- amorphous Nb0.7Ta0.3O2.5 on GaN: ML-r2SCAN with hybrid band edges (remark: a learned potential made the glass; this method failed a lab check) conduction-band edge of Nb0.7Ta0.3O2.5 above that of GaN 0.8 eV